# ML estimates for possibly hypothetical materials (not first-principles results)

According to ML-HSE06, $\mathrm{Mg_{Al}}$ in Ga$_7$AlSb$_8$ (F$\bar{4}$3m) (remark: further charges may be stable) has an acceptor level (0/-) above E$_v$ of 0.0 eV.

According to an ML model of the study of a defect (r2SCAN, against HSE06's band edges), O vacancy in C9H13NO3 (P21) (remark: further charges may be stable) has a defect formation energy at mid-gap under the most favorable growth conditions of 1.1 eV.